These calculated values have been blurred a little, so none is exact.

For the work of separation for P6/mmm NbB2(10-11) on Ia-3 Y2O3(110) (remark: this method failed a lab check: work of separation), the approximate r2SCAN+rVV10 value is 1.17 J/m².
In the case of Sn (100) on Ti-terminated Ti$_2$SnC (0001), the work of separation from approximate r2SCAN+rVV10 is 3.67 J/m².
Going by approximate r2SCAN+rVV10, the work of separation for Pd(001) on GeO2(101) (rutile structure) (remark: this method failed a lab check: a work of adhesion's change between two substrates) should be about 1.75 J/m².
With exchange and correlation described by approximate r2SCAN+rVV10, the work of separation for tetragonal TaAs (101) grown on tetragonal Ti$_2$N (110) is 4.00 J/m².
If you need the work of separation for Tl (0001) on SrO (001) (remark: this method failed a lab check: a work of adhesion's change between two substrates), approximate r2SCAN+rVV10 gives about 0.38 J/m².
Density functional theory with approximate r2SCAN+rVV10 puts the work of separation for orthorhombic CaTiO$_3$ (001) grown on tetragonal InGaP$_2$ (100) [zincblende (110)] at about 1.27 J/m².
Evaluating the work of separation for Ga (010) on N-terminated ε-TaN-type TaN (11$\bar{2}$1) with approximate r2SCAN+rVV10 gives about 1.9 J/m².
Method: approximate r2SCAN+rVV10; property: work of separation; structure: Immm Ti3B4(001) on Cmce P(010) (remark: this method failed a lab check: work of separation); value: about 1.89 J/m².
For cubic VN (100) grown on 1T-PtTe$_2$ (0001), the work of separation expected from approximate r2SCAN+rVV10 is 0.19 J/m².
For reference, the approximate r2SCAN+rVV10 work of separation for Cu$_3$Au (111) on SnO$_2$ (110) (remark: this method failed a lab check: a work of adhesion's change between two substrates) is 1.30 J/m².
We consider tetragonal FePt (100) grown on tetragonal BAsO$_4$ (100) (remark: this method failed a lab check: work of separation), for which the approximate r2SCAN+rVV10 work of separation is about 2.21 J/m².
In the case of fcc Al (110) grown on hexagonal Nb$_3$S$_4$ (10$\bar{1}$0), the work of separation from approximate r2SCAN+rVV10 is 1.96 J/m².
In approximate r2SCAN+rVV10, the work of separation associated with bcc Nb (110) grown on tetragonal SrO$_2$ (001) (remark: this method failed a lab check: work of separation) is about 6.88 J/m².
For the work of separation for rhombohedral Ba$_2$NF (0001) grown on cubic CeO$_2$ (111), the approximate r2SCAN+rVV10 value is 1.38 J/m².
When hexagonal NbB$_2$ (10$\bar{1}$1) grown on orthorhombic TiGe$_2$ (010) is treated with approximate r2SCAN+rVV10, the work of separation is about 2.1 J/m².
Evaluating the work of separation for hexagonal MoC (10$\bar{1}$1) grown on trigonal BaMg$_2$Sb$_2$ (10$\bar{1}$1) (remark: this method failed a lab check: work of separation) with approximate r2SCAN+rVV10 gives 1.57 J/m².
